A fitted model's guesses for possibly hypothetical materials:

Crystal  Symmetry  System  Functional  Ionization energy [eV]
Ca2LaSbO6(101) surface  P-1, #2  from the bulk band edges  ML-HSE06  5.56
InHfTaO6(110) surface  P42nm, #102  from the bulk band edges  ML-r²SCAN+rVV10  7.84